{"formula": "orthorhombic F1 N2 Sr2 Tl1", "sg": "Pnma", "case": "neutral vacant nitrogen site, under nitrogen-rich conditions", "xc": "ML-r2SCAN", "ΔEf [eV]": 0.30}
{"formula": "monoclinic As1 O7 P1 Zn2", "sg": "Cm", "case": "neutral vacant phosphorus site, under phosphorus-rich conditions", "xc": "ML-r2SCAN", "ΔEf [eV]": 11.95}
{"formula": "cubic Mg2 O7 Ta2", "sg": "Fd-3m", "case": "neutral vacant oxygen site, under oxygen-rich conditions", "xc": "ML-r2SCAN", "ΔEf [eV]": 5.67}
{"formula": "monoclinic B1 La1 Ni2 O10 P2", "sg": "P21/m", "case": "neutral vacant phosphorus site, under phosphorus-rich conditions", "xc": "ML-r2SCAN+U", "ΔEf [eV]": 12.31}
{"formula": "rhombohedral Ba1 Hf4 Se8", "sg": "R-3m", "case": "neutral vacant selenium site, under selenium-rich conditions", "xc": "ML-r2SCAN+rVV10", "ΔEf [eV]": 4.16}
{"formula": "GdNAg2", "sg": "Cmcm", "case": "neutral N vacancy, N-rich", "xc": "ML-r2SCAN", "ΔEf [eV]": 1.92}
{"formula": "hexagonal In5 Rh1 Y3", "sg": "P-62m", "case": "neutral vacant yttrium site, under yttrium-rich conditions", "xc": "ML-r2SCAN", "ΔEf [eV]": 3.21}
{"formula": "rhombohedral ordered Hg0.25Zn0.75S", "sg": "R-3c", "case": "neutral vacant mercury site, under mercury-rich conditions", "xc": "ML-r2SCAN+rVV10", "ΔEf [eV]": 2.25}
{"formula": "tetragonal Ga3 Sn5", "sg": "I4/mcm", "case": "neutral vacant gallium site, under gallium-rich conditions", "xc": "ML-r2SCAN", "ΔEf [eV]": 0.24}
{"formula": "Mg3Ga2N4", "sg": "C2/m", "case": "neutral N vacancy, N-rich", "xc": "ML-r2SCAN", "ΔEf [eV]": 2.16}
{"formula": "monoclinic B2 Cu1 O16 Te4", "sg": "P21/m", "case": "neutral vacant copper site, under copper-rich conditions", "xc": "ML-r2SCAN", "ΔEf [eV]": 4.82}
{"formula": "cubic praseodymium arsenide (PrAs)", "sg": "Fm-3m", "case": "neutral vacant praseodymium site, under praseodymium-rich conditions", "xc": "ML-r2SCAN", "ΔEf [eV]": 6.84}
{"formula": "tetragonal In1 Pd4 Sc2 Sn1", "sg": "P-42m", "case": "neutral vacant indium site, under indium-rich conditions", "xc": "ML-r2SCAN", "ΔEf [eV]": 2.29}
{"formula": "hexagonal Bi1 O2 Rb1", "sg": "P63/mmc", "case": "neutral vacant oxygen site, under oxygen-rich conditions", "xc": "ML-r2SCAN+rVV10", "ΔEf [eV]": 3.73}
{"formula": "Ba3SiSe5", "sg": "I4/mcm", "case": "neutral Si vacancy, Si-rich", "xc": "ML-r2SCAN+rVV10", "ΔEf [eV]": 4.30}
{"formula": "tetragonal La17 Na1 O32 Zn6", "sg": "P-42m", "case": "neutral vacant oxygen site, under oxygen-rich conditions", "xc": "ML-r2SCAN", "ΔEf [eV]": 4.51}
{"formula": "orthorhombic Ce1 Ge1 Pd2", "sg": "Pnma", "case": "neutral vacant germanium site, under germanium-rich conditions", "xc": "ML-PBEsol", "ΔEf [eV]": 2.23}
{"formula": "monoclinic Rh48 V1 W23", "sg": "Pm", "case": "neutral vacant tungsten site, under tungsten-rich conditions", "xc": "ML-r2SCAN", "ΔEf [eV]": 1.59}
{"formula": "MgCa10C4N2", "sg": "R-3m", "case": "neutral N vacancy, N-rich", "xc": "ML-r2SCAN", "ΔEf [eV]": 2.64}
{"formula": "triclinic Ba1 Be2 Mo1 O6", "sg": "P-1", "case": "neutral vacant oxygen site, under oxygen-rich conditions", "xc": "ML-r2SCAN", "ΔEf [eV]": 4.61}
{"formula": "orthorhombic cadmium sulfide (CdS)", "sg": "Aea2", "case": "neutral vacant sulfur site, under sulfur-rich conditions", "xc": "ML-r2SCAN", "ΔEf [eV]": 2.75}
{"formula": "trigonal scandium chromate (Sc2Cr3O12)", "sg": "P-3", "case": "neutral vacant chromium site, under chromium-rich conditions", "xc": "ML-r2SCAN", "ΔEf [eV]": 10.12}
{"formula": "monoclinic Ge2 O6 Zr1", "sg": "C2/c", "case": "neutral vacant oxygen site, under oxygen-rich conditions", "xc": "ML-r2SCAN", "ΔEf [eV]": 3.36}
{"formula": "rhombohedral Mn1 O14 Ru4 Ti3", "sg": "R-3m", "case": "neutral vacant oxygen site, under oxygen-rich conditions", "xc": "ML-r2SCAN", "ΔEf [eV]": 3.31}